β-Al0.75In0.5Ga0.75O3/β-(Al0.75Ga0.25)2O3 heterojunction grown on β-Al0.25Ga1.75O3(001); an ML model of a dielectric-dependent hybrid+SOC (remark: this method failed a lab check); conduction-band edge of β-Al1.5Ga0.5O3 above that of β-Al0.75In0.5Ga0.75O3 1.3 eV
melt-quenched amorphous La2O3–TiO2–HfO2–SiO2 (22 mol% La2O3, 34.1 mol% TiO2, 25.6 mol% HfO2, 18.3 mol% SiO2); ML-r2SCAN+rVV10 (remark: a learned potential made the glass); density ρ 5.8 g/cm3
rhombohedral Lu2Zn2O5 [R-3m]; ML-r²SCAN (remark: without LO-TO splitting); highest Γ-point phonon frequency 647 cm^-1
YZn3/InAs(110) Schottky contact; ML-r²SCAN; interfacial energy σ 0.0 J m⁻²
triclinic H8AuC14Cl [P-1]; ML-r2SCAN+rVV10; formation energy from the elements 0.0 eV per atom
tetragonal Fr2HgPdCl6 [I4/mmm]; ML-HSE06; predicted E_gap 2.1 eV
Ta5Si3/diamond(001) Schottky contact; ML-r2SCAN with HSE06 band edges (remark: this method failed a lab check); Schottky barrier to the conduction band 4.2 eV
orthorhombic BaAc2ZnTe5 [Fdd2]; ML-r2SCAN+rVV10, without spin-orbit coupling, over all directions; electron effective mass m* 0.4 m₀
TlAgRe2O8 [C2/m], Re vacancy; ML-r2SCAN with HSE06 band edges (remark: further charges may be stable); (0/+) defect level above the top of the valence band 1.1 eV
NbRh3/SiGe(110) Schottky contact; ML-r2SCAN with HSE06 band edges (remark: this method failed a lab check); Schottky barrier to the conduction band 0.8 eV
orthorhombic Ca3SiO [Imma], hydrogen interstitial defect (H(i)); ML-HSE06 (remark: further charges may be stable); (0/+) defect level above the top of the valence band 0.5 eV
1L Bi2Se3 on an IrO2(110) electrode; ML-r2SCAN+rVV10 with HSE06 band edges (remark: this method failed a lab check); Schottky barrier to the conduction band -0.2 eV
triclinic Cs3Sr6Co5N6O25 [P1]; ML-r2SCAN+U; effective mass of a hole (m*_h) 13 m₀
cubic Ge3Fe20B6 [Fm-3m], neutral vacant germanium site (Va(Ge)), Ge-rich limit; ML-r²SCAN; formation energy 1.5 eV
(0001)-oriented hexagonal Ti4AlSnC2 surface [P-6m2]; an ML model of the study of adsorption in HSE06+D4 (starting from r2SCAN's structures); adsorption energy ΔE_O calculated with HSE06+D4 -3.6 eV
LaLuO3/La0.5Y0.5LuO3 heterojunction grown on BaSnO3(001); an ML model of a dielectric-dependent hybrid+SOC (remark: this method failed a lab check); valence-band edge of LaLuO3 above that of La0.5Y0.5LuO3 -0.1 eV